Estimates, from a fitted model

# ML-estimated fundamental band gap [eV]
potassium thallium fluoride (K$_{11}$Tl$_{6}$F$_{29}$) is 4.93
lutetium calcium selenide (Lu$_{2}$CaSe$_{4}$) (Fd-3m, #227) is 2.45
K$_{0.06}$Rb$_{0.94}$Zn$_{2}$BCl$_{2}$O$_{3}$ (R32, #155) is 6.34
Tb2Dy2Al2O9 is 5.59
Al$_{2}$Li$_{2}$GeS$_{6}$ is 3.83
copper indium gallium selenide (CuIn$_{0.61}$Ga$_{0.39}$Se$_{2}$) is 1.22
RbGaCuS3 is 1.90
Rb3TmV2O8 is 3.61